TiSn5S12 (Cmmm); ML-DD-RSH-CAM with spin-orbit coupling; estimated band gap: 1.7 eV
TiMgCsF6 (Imma); ML-HSE; estimated band gap: 3.3 eV
Ti2Sr2O5 (Pbam); ML-HSE; estimated band gap: 0.0 eV
Sb2BaO4 (I4/mmm); ML-HSE; estimated band gap: 1.0 eV